ML-r²SCAN+rVV10 with HSE06 band edges predicts that the Pb (001)/LaAlO₃ (11−20) interface has an n-type SBH of 1.5 eV.